## LaSbO4 [Pc]
ML-G0W0 with spin-orbit coupling results
predicted band gap: 4.80 eV